Surrogate-model predictions

- interface between aluminum(001) and titanium disilicide (111) (C49 type): ML-estimated r2SCAN+rVV10 (remark: this method has passed no lab check, and failed one on pairs that react) work of separation 1.9 J/m²